Machine-learning estimates, not calculations

Al_Si–Nᵢ in 3C-SiC (space group F4̄3m) was studied in estimated HSE06, where its binding energy of the complex (energy cost of separating the pair) for Al_Si′ + Nᵢ× -> (Al_Si–Nᵢ)′ equals 0.3 eV.
K on Si's site next to interstitial Li in diamond cubic Si (space group Fd-3m) was studied in surrogate HSE06 (remark: shallow levels aren't counted), where its transition level ε(0/-1) measured from the VBM equals 0.72 eV.
Within estimated HSE06, Al_Mg–Ti_Mg in periclase (MgO) (remark: shallow levels aren't counted) is found to have a transition level ε(+2/+1) measured from the VBM of 4.51 eV.
In_Ga–V_N in wurtzite GaN was studied in estimated HSE06, where its binding energy of the complex (energy cost of separating the pair) for In_Ga× + V_N× -> (In_Ga–V_N)× equals 0.75 eV.
Within surrogate HSE06, Si_Ca–V_F in fluorite CaF₂ (remark: shallow levels aren't counted) is found to have a transition level ε(-1/-2) measured from the VBM of 8.55 eV.
Si on O's site next to interstitial Na in monoclinic ZrO2 (space group P21/c) was studied in ML-estimated HSE06, where its binding energy of the complex (energy cost of separating the pair) for Si_O•• + Naᵢ• -> (Si_O–Naᵢ)••• equals 0.04 eV.
Within estimated HSE06, I on O's site next to Ta on Hf's site in monoclinic HfO2 (space group P21/c) (remark: shallow levels aren't counted) is found to have a transition level ε(+4/+2) measured from the VBM of 0.89 eV.
Ga_Ge–Mnᵢ in hexagonal GeO₂ was studied in ML-estimated HSE06, where its binding energy of the complex (energy cost of separating the pair) for Ga_Ge× + Mnᵢ•• -> (Ga_Ge–Mnᵢ)•• equals 1.21 eV.
Within estimated r2SCAN, Sn migration by the interstitial mechanism in In2O3 (space group Ia-3) (bixbyite, charge +2) is found to have a migration barrier of 1.36 eV.
I_O–V_Zr in HfZrO₄ (space group Pc) (alloy in an ordered configuration) was studied in surrogate HSE06, where its binding energy of the complex (energy cost of separating the pair) for neutral defects equals 7.67 eV.
Ca on Al's site next to Cu on Al's site in θ-Al2O3 (space group C2/m) was studied in estimated HSE06, where its binding energy of the complex (energy cost of separating the pair) for Fermi level at the conduction band minimum equals -0.79 eV.
Fe_Ga–S_As in zincblende GaAs was studied in ML-predicted HSE06, where its binding energy of the complex (energy cost of separating the pair) for Fe_Ga′ + S_As• -> (Fe_Ga–S_As)× equals 0.68 eV.
Within ML-predicted HSE06, Be_Si–Oᵢ in alpha-quartz SiO₂ is found to have a binding energy of the complex (energy cost of separating the pair) for Be_Si′′ + Oᵢ′′ -> (Be_Si–Oᵢ)′′′′ of -2.61 eV.
Ag_Ga–Liᵢ in monoclinic Ga₂O₃ was studied in surrogate HSE06, where its binding energy of the complex (energy cost of separating the pair) for neutral defects equals 3.52 eV.
Within surrogate HSE06, La_Zn–P_Te in zincblende ZnTe is found to have a binding energy of the complex (energy cost of separating the pair) for neutral defects of 2.88 eV.
Ba_Si–Te_N in sinoite (Si₂N₂O) was studied in estimated HSE06 (remark: shallow levels aren't counted), where its transition level ε(-1/-3) measured from the VBM equals 6.17 eV.
Within ML-HSE06, B on Si's site next to Na on Si's site in HfSiO4 (space group I41/amd) (remark: shallow levels aren't counted) is found to have a transition level ε(0/-1) measured down from the CBM of 5.69 eV.